Estimates, from a fitted model

For each compound: ML-estimated formation energy [eV per atom]; ML-estimated polycrystalline Young's modulus [GPa]
PRu3, -0.32, 245
Cs2AgLaCl6 (cesium silver lanthanum chloride), -2.2, 24.5
selenium tetrafluoride (SeF4), -1.7, 17.9
Li3MoNO3 (space group Pmn21, No. 31), -1.9, 65
potassium hexafluorostannate (K2SnF6), -3.0, 34.3
Ti0.08Cr0.92N0.97 (titanium chromium nitride), -0.78, 430
Nd-Ga compound NdGa4, -0.51, 97
BaZrI6, -1.4, 18.7